Machine-learning estimates, not calculations

cubic SrHg (111)/cubic V3Ge (100) stack by surrogate r2SCAN+rVV10 → work of separation 2 J/m²
cubic PrCd (100)/orthorhombic YSi (111) stack by surrogate r2SCAN+rVV10 → work of separation 1.8 J/m²